The ML-estimated ionisation potential of PtLi$_{3}$F$_{7}$ is on the order of 8.55 electron volts. The ML-estimated bulk modulus K of TiAs$_{2}$S$_{7}$ is on the order of 18 GPa. The ML-estimated C11 of Fd-3m Ni<sub>2</sub>SmO<sub>4</sub> is on the order of 250 GPa. The ML-estimated band gap E_g of TmRb$_{9}$Se$_{6}$ is on the order of 2.7 electron volts. The ML-estimated C11 of NaCdF$_{3}$ (Pm$\bar{3}$m, no. 221) is on the order of 110 GPa. The ML-estimated high-frequency dielectric constant of Cu$_{4}$K$_{9}$F$_{17}$ is on the order of 2.14. The ML-estimated melting point of SnInAgS$_{4}$ is on the order of 1200 K. The ML-estimated direct bandgap of Ga$_{3}$In$_{2}$CuSe$_{2}$ is on the order of 0.60 eV. The ML-estimated bulk modulus K of AgHCl2 (I4/mcm) is on the order of 24 GPa. The ML-estimated bulk modulus K of barium yttrium oxide (Pnma, no. 62) is on the order of 110 GPa. The ML-estimated mean atomic volume of Ce3GaPtS7 is on the order of 23.2 Å³. The ML-estimated indentation hardness of V$_{3}$N$_{2}$ is on the order of 8.0 GPa. The ML-estimated ε_0 of Na2CdSiO4 is on the order of 8.1. The ML-estimated enthalpy of formation of Ni$_{2}$AsHO$_{5}$ (P2$_{1}$/c, no. 14) is on the order of -1.4 eV atom⁻¹. The ML-estimated band gap E_g of Li$_{2}$In$_{2}$SiSe$_{5.1}$O$_{0.9}$ is on the order of 2.8 electron volts. The ML-estimated band gap E_g of Rb3Sc2Bi2Br15 is on the order of 3.0 electron volts.